These calculated values have been blurred a little, so none is exact

formula & space group & case & theory & remark & result \\
\hline
hexagonal La2O3 & P-3m1 & complex of Ge substituting for La and an O atom at an interstitial site & approximate HSE06 & - & thermodynamic charge transition level (+1/-1) from the valence band 1.27 eV \\
monoclinic ZrO2 & - & Ga on Zr's site next to Hf on Zr's site & approximate HSE06 & - & transition level above valence band (0/-1) 1.05 eV \\
Hf0.5Zr0.5O2 in hafnia's polar orthorhombic form, with Hf and Zr in alternate (001) planes & - & nearest-neighbor pair of Sr replacing a Hf atom and Sr in place of one Hf atom & approximate HSE06 & Sr_Hf–Sr_Hf(-4) can rearrange into a lower defect & position of the -2/-4 level above the VBM 1.89 eV \\
monoclinic HfO2 & - & Lu on Hf's site next to Sr on Hf's site & approximate HSE06 & the host may rearrange around Lu_Hf–Sr_Hf(+2); the host may rearrange around Lu_Hf–Sr_Hf(0) & (+2/0) level measured from the valence band maximum 0.48 eV \\
diamond cubic Si & - & S occupying one Si site in the first coordination shell of a single S atom replacing Si & approximate HSE06 & - & position of the +1/0 level above the VBM 0.96 eV \\
4H-SiC & P63mc & C interstitial and P at a site normally held by Si on neighbouring sites & approximate HSE06 & - & transition level above valence band (+1/0) 1.24 eV \\
cubic InP & F-43m & Mg at a site normally held by In and C occupying one P site side by side & approximate HSE06 & the host may rearrange around C_P–Mg_In(+2) & transition level for +2/-1 relative to the VBM 0.03 eV \\
rhombohedral LaAlO3 & - & substitutional Mg on the Al site and Sr substituting for La on neighbouring sites & approximate HSE06 & - & 0/-2 level relative to the VBM 0.71 eV \\
zircon, ZrSiO4 & - & N on O's site & approximate HSE06 & - & 0/-1 level, VBM-referenced 2.56 eV \\
cubic diamond (C) & - & substitutional arsenic on the carbon sublattice beside an aluminum atom occupying a carbon site & approximate HSE06 & at or just beyond a band edge in HSE06 & ε(0/-2) referenced to the valence band edge 5.81 eV \\
w-AlN & - & nearest-neighbour configuration of substitutional Zr on the Al site and one Y atom in place of a host Al atom & approximate HSE06 & - & ε(0/-1) above the valence band maximum 4.83 eV \\
quartz (SiO2) & P3221 & As on Si's site next to C on O's site & approximate HSE06 & As_Si–C_O can rearrange into a lower defect & ε(0/-1) above the valence band maximum 5.66 eV \\
wurtzite GaN & - & 1NN complex of an extra H atom between lattice sites with Fe substituting for Ga & approximate HSE06 & - & transition level above valence band (+1/0) 1.42 eV \\
CaF2 & Fm-3m & nearest-neighbor pair of a Na atom occupying a Ca site and La on the Ca site & approximate HSE06 & - & transition level for +1/0 relative to the VBM 0.61 eV \\
zinc-blende GaAs & F-43m & complex of substitutional Be on the Ga sublattice and Ga at an As site & approximate HSE06 & at or just beyond a band edge in HSE06 & transition level above valence band (-2/-3) 1.42 eV \\
hafnon, HfSiO4 & - & N-on-O substitution in the first coordination shell of the N_O substitutional defect & approximate HSE06 & - & location of ε(0/-2) above the valence band edge 2.75 eV \\